Q: What does ML-r2SCAN+U+rVV10 give for GaO(OH)·H2O (P1, no. 1)?
A: The formation energy is -1.46 eV/atom.